Surrogate-model predictions

Compound	Functional	Remark	Work of separation W_sep [J/m²]
hexagonal Co(10-10)/cubic BaSe(100)	estimated r2SCAN+rVV10	this method failed a lab check: work of separation	0.95
film of Al3Sc(111) on S-terminated Ti2SC(0001) (211 MAX type)	estimated r2SCAN+rVV10	this method has passed no lab check, and failed one on pairs that react	1.94
Pm-3m FeNi3(111) on Im-3m Ta(110)	estimated r2SCAN+rVV10	-	5.06
rutile IrO2(100)/trigonal Ta2C(01-11)	estimated r2SCAN+rVV10	-	4.4